Surrogate-model predictions

{"compound": "bixbyite Sc2O3", "system": "first-neighbour pair formed by one P atom in place of a host Sc atom and interstitial Na", "method": "surrogate HSE06", "remark": "shallow levels aren't counted", "+1/-1 level relative to the VBM [eV]": 4.49}
{"compound": "CaF2", "space_group": "Fm-3m", "system": "substitutional Mo on the Ca site with Mg substituting for Ca as its nearest neighbour", "method": "surrogate HSE06", "binding energy of the -3 complex [eV]": 0.2}
{"compound": "rock-salt MgO", "system": "Cr_int^0", "method": "estimated HSE06", "activation energy for migration [eV]": 0.42}
{"compound": "bulk 2H-WS2", "system": "1NN complex of an interstitial Cu atom with the S monovacancy", "method": "ML-estimated HSE06", "remark": "shallow levels aren't counted", "transition level above valence band (0/-1) [eV]": 1.12}
{"compound": "h-BN", "space_group": "P63/mmc", "system": "1NN complex of Sr substituting for B with substitutional O on the N site", "method": "estimated HSE06", "remark": "shallow levels aren't counted", "thermodynamic charge transition level (0/-1) from the valence band [eV]": 4.44}
{"compound": "monoclinic ZrO2", "space_group": "P21/c", "system": "complex of the Mo_Zr substitutional defect and the P-on-Zr substitution at nearest-neighbour separation", "method": "ML-HSE06", "binding energy of the pair in charge state -2 [eV]": 0.07}
{"compound": "HfSiO4", "space_group": "I41/amd", "system": "O monovacancy with the I_O substitutional defect as its nearest neighbour", "method": "ML-estimated HSE06", "remark": "shallow levels aren't counted", "-1/-2 thermodynamic level (from VBM) [eV]": 6.33}
{"compound": "sphalerite (ZnS)", "system": "copper on the zinc site next to fluorine in place of one sulfur atom", "method": "ML-predicted HSE06", "association energy for Cu_Zn(0) + F_S(+1) → Cu_Zn–F_S(+1) [eV]": 0.52}
{"compound": "SiC", "space_group": "P63mc", "system": "arsenic hopping via vacancies, 4H, on C's site, paired with a vacancy of C, charge +1", "method": "surrogate r2SCAN", "migration barrier [eV]": 5.28}
{"compound": "β-Si3N4", "space_group": "P63/m", "system": "nearest-neighbour pair of the S-on-N substitution and the Ti-on-Si substitution", "method": "estimated HSE06", "energy released by the reaction S_N(+1) + Ti_Si(-1) → S_N–Ti_Si(0) [eV]": 1.27}
{"compound": "α-quartz SiO2", "system": "nearest-neighbour configuration of the Zn_Si substitutional defect and substitutional Mg on the Si site", "method": "ML-predicted HSE06", "fixed-charge binding energy for Mg_Si(0) + Zn_Si(0) → Mg_Si–Zn_Si(0) [eV]": 2.96}
{"compound": "wurtzite GaN", "system": "interstitial Cl atom immediately neighbouring Hf occupying one Ga site", "method": "ML-predicted HSE06", "association energy for Hf_Ga(+1) + Cl_i(-1) → Hf_Ga–Cl_i(0) [eV]": 0.99}
{"compound": "cubic diamond (C)", "system": "defect pair of substitutional Ti and substitutional vanadium", "method": "surrogate DFT-HSE06", "remark": "shallow levels aren't counted", "transition level above valence band (0/-1) [eV]": 3.96}
{"compound": "tetragonal GeO2", "system": "nearest-neighbor pair of an iron atom at an interstitial site and phosphorus substituting for oxygen", "method": "ML-predicted HSE06", "remark": "shallow levels aren't counted", "+8/+7 level relative to the VBM [eV]": 0.05}
{"compound": "litharge-type SnO", "system": "arsenic atom occupying an oxygen site next to substitutional phosphorus on the oxygen sublattice", "method": "ML-HSE06", "binding energy of the pair in charge state 0 [eV]": 0.73}
{"compound": "GaP", "space_group": "F-43m", "system": "+2 state of O(P) diffusing via V(P), zinc-blende", "method": "surrogate HSE06", "migration barrier [eV]": 2.77}
{"compound": "silicon", "system": "Al on Si's site next to interstitial Be", "method": "ML-predicted HSE06", "binding energy of the +1 complex [eV]": 1.27}
{"compound": "bixbyite Y2O3", "system": "nearest-neighbor pair of Sn replacing an Y atom and Si in place of one Y atom", "method": "ML-predicted HSE06", "binding energy (positive if they attract) (Si_Y(+1) + Sn_Y(+1) → Si_Y–Sn_Y(+2)) [eV]": 0.4}
{"compound": "bulk 2H-MoS2", "system": "fluorine replacing a sulfur atom paired with an extra, interstitial oxygen atom", "method": "ML-predicted HSE06", "binding energy when E_F lies at the conduction band's bottom [eV]": 0.65}
{"compound": "HfO2", "space_group": "Pca21", "system": "W replacing a Hf atom beside a Si atom occupying a Hf site", "method": "ML-predicted HSE06", "remark": "shallow levels aren't counted", "energy of the -4/-5 transition above the valence band top [eV]": 5.44}
{"compound": "wurtzite BeO", "system": "Mg in place of one Be atom beside a Be atom occupying an O site", "method": "estimated HSE06", "remark": "shallow levels aren't counted", "0/-1 thermodynamic level below the CBM [eV]": 4.23}
{"compound": "AlAs", "system": "C substituting As and migrating via a As vacancy carrying total charge +2, zinc-blende", "method": "ML-estimated HSE06", "rate-limiting migration barrier [eV]": 2.39}
{"compound": "wurtzite AlN", "system": "Co atom at an interstitial site beside substitutional Ga on the N sublattice", "method": "ML-estimated HSE06", "remark": "shallow levels aren't counted", "transition level below conduction band (+1/0) [eV]": 2.45}
{"compound": "Cu2O", "system": "Hf on interstitial sites carrying total charge +2, cuprite", "method": "ML-predicted HSE06", "diffusion barrier [eV]": 1.03}
{"compound": "2H-WSe2", "space_group": "P63/mmc", "system": "B_W-P_Se complex", "method": "surrogate HSE06", "remark": "shallow levels aren't counted", "transition level for 0/-1 relative to the VBM [eV]": 0.46}
{"compound": "zinc-blende SiGe", "system": "F substituting for Ge next to a Co_i interstitial, an ordered alloy", "method": "ML-estimated HSE06", "remark": "shallow levels aren't counted", "thermodynamic +1/0 level above the valence band [eV]": 0.32}
{"compound": "Hf0.5Zr0.5O2 in hafnia's polar orthorhombic form, with Hf and Zr in alternate (001) planes", "system": "W on Hf's site next to interstitial Cu", "method": "ML-predicted HSE06", "remark": "shallow levels aren't counted", "position of the -1/-2 level above the VBM [eV]": 4.73}
{"compound": "zinc-blende GaSb", "system": "nearest-neighbour pair of the Ni interstitial and a single Ti atom replacing Ga", "method": "ML-estimated HSE06", "binding energy for E_F pinned at the conduction band's bottom [eV]": 0.06}
{"compound": "fcc Rh", "system": "F_int", "method": "surrogate r2SCAN", "migration enthalpy [eV]": 0.72}
{"compound": "Si2N2O", "space_group": "Cmc21", "system": "Mg at a site normally held by Si paired with the P_O substitutional defect at nearest-neighbour distance", "method": "estimated HSE06", "energy released by the reaction Mg_Si(-2) + P_O(0) → Mg_Si–P_O(-2) [eV]": 0.16}
{"compound": "β-Ga2O3", "space_group": "C2/m", "system": "Al on Ga's site next to Te on O's site", "method": "surrogate HSE06", "charge-neutral pair binding energy [eV]": -0.03}
{"compound": "α-Al2O3", "space_group": "R-3c", "system": "F at an interstitial site as a nearest neighbour of a single C atom replacing O", "method": "ML-estimated HSE06", "binding energy (positive if they attract) (between neutral defects) [eV]": 3.21}